# Neural-network predictions for known or invented materials (not simulated directly)

## CsO6U2 (space group #74)
ML-DFT-r2SCAN results
phonon free energy Fph(100 K): 46 meV atom⁻¹

## K2MgSe2 (space group #72)
ML-DFT-r2SCAN results
phonon free energy Fph(100 K): 18 meV atom⁻¹

## N5P4 (space group #87)
ML-DFT-r2SCAN results
phonon free energy Fph(100 K): 102 meV atom⁻¹

## KNiP (space group #189)
ML-DFT-r2SCAN results
phonon free energy Fph(100 K): 31 meV atom⁻¹